Predictions of a model fitted to DFT for possibly hypothetical materials (not simulated directly):

1. Be4Al3GaSi4N4O12 in Pca21: ML-r2SCAN meta-GGA formation enthalpy -2.57 eV atom⁻¹
2. 78SiO₂–22PbO glass (mol%): ML-r2SCAN+rVV10 (remark: a learned potential made the glass) mass density 3.66 g/cm3